Estimates for ideal, clean interfaces

P4mm BaTiO3(110) on Fd-3m CoCr2O4(110)
functional: surrogate r2SCAN+rVV10
separation work: 2.8 J/m2